AgO(100) slab (#13) by ML-r2SCAN meta-GGA -> surface energy 0.67 J/m2
SbNbGaNiSi2 (#31) by ML-r2SCAN meta-GGA -> bulk modulus 133 GPa
GaPr7O12 (#148), substitutional Zr on the Pr site by ML-HSE06 hybrid DFT (remark: further charges may be stable; 4f levels left out) -> transition level above valence band (+1/0) 4.62 eV
Pm-3n Nb3Sn(100) on F-43m BeS(110) by ML-r2SCAN+rVV10 with HSE06 band edges (remark: this method failed a lab check) -> electron barrier 1.37 eV
Sr2In6Sn (#164) by ML-r2SCAN meta-GGA -> formation energy -0.40 eV/atom
melt-quenched amorphous BiGeAsSe (atomic ratio Bi:Ge:As:Se = 11:13:47:29) by ML-r2SCAN with HSE06's shift (remark: a learned potential made the glass; this method failed a lab check) -> predicted Tauc gap 0.96 eV
P4/mmm TiAlN2(001) [rock salt (100)] on P63mc AlN(11-20) by ML-r2SCAN+rVV10 with HSE06 band edges (remark: this method failed a lab check) -> electron barrier 2.15 eV
Ag (#194), Rh as a dilute alloying solute by ML-r2SCAN meta-GGA -> heat of solution from its element 0.78 eV